Estimates for ideal, clean interfaces

Fm$\bar{3}$m NbC(100) with a P6$_3$/mcm Nb$_5$N$_6$(10$\bar{1}$0) overlayer by ML-r2SCAN+rVV10 -> work of separation per unit area 2.51 J m⁻²
R$\bar{3}$m Ba$_3$Nb$_2$O$_8$(01$\bar{1}$2) with a Cmcm LaRh(010) overlayer by ML-r2SCAN+rVV10 (remark: this method failed a lab check: work of separation) -> work of separation per unit area 0.84 J m⁻²
Cmcm HfGe2(021) on P6222 NbGe2(0001) by ML-r2SCAN+rVV10 -> work of separation per unit area 2.21 J m⁻²
P6$_3$/mmc CuScO$_2$(11$\bar{2}$0) with a Pnma Cr$_3$C$_2$(001) overlayer by ML-r2SCAN+rVV10 (remark: this method failed a lab check: work of separation) -> work of separation per unit area 1.96 J m⁻²
Fd-3m SrPd2(111) on P-6m2 WN(10-10) by ML-r2SCAN+rVV10 -> work of separation per unit area 1.97 J m⁻²
Pm$\bar{3}$m MgAu(110) with a Pm$\bar{3}$m LaZn(111) overlayer by ML-r2SCAN+rVV10 -> work of separation per unit area 1.93 J m⁻²
I4/mmm NbPd3(001) on I4/mmm TiH2(101) by ML-r2SCAN+rVV10 -> work of separation per unit area 3.19 J m⁻²
Pnma YScO$_3$(001) with a C2/m Pt$_3$Si(10$\bar{1}$) overlayer by ML-r2SCAN+rVV10 (remark: this method failed a lab check: work of separation) -> work of separation per unit area 1.87 J m⁻²
Cmcm TiSi2(001) on I41/a SrWO4(101) by ML-r2SCAN+rVV10 (remark: this method failed a lab check: work of separation) -> work of separation per unit area 0.66 J m⁻²
Fm$\bar{3}$m K$_2$Te(110) with an I4mm Pb$_2$ZrTiO$_6$(100) [perovskite (110)] overlayer by ML-r2SCAN+rVV10 -> work of separation per unit area 0.92 J m⁻²
Fm$\bar{3}$m RbBr(110) with a P$\bar{6}$m2 WC(11$\bar{2}$0) overlayer by ML-r2SCAN+rVV10 (remark: this method failed a lab check: work of separation) -> work of separation per unit area 0.72 J m⁻²
Pnnm RuSb$_2$(010) with a F$\bar{4}$3m ScNiBi(110) overlayer by ML-r2SCAN+rVV10 -> work of separation per unit area 1.81 J m⁻²
Cmcm SrSn(010) with an I4/mcm Mo$_5$Si$_3$(110) overlayer by ML-r2SCAN+rVV10 -> work of separation per unit area 1.54 J m⁻²
P4$_2$/mnm Bi$_2$MgO$_6$(110) with an I4$_1$/amd TbVO$_4$(100) overlayer by ML-r2SCAN+rVV10 -> work of separation per unit area 1.16 J m⁻²
I$\bar{4}$2d CuBSe$_2$(101) with a Pm$\bar{3}$m VRh$_3$(110) overlayer by ML-r2SCAN+rVV10 (remark: this method failed a lab check: work of separation) -> work of separation per unit area 2.7 J m⁻²
I4/mmm Mn$_2$Au(001) with a Pm$\bar{3}$m Ni$_3$Si(110) overlayer by ML-r2SCAN+rVV10 -> work of separation per unit area 4.41 J m⁻²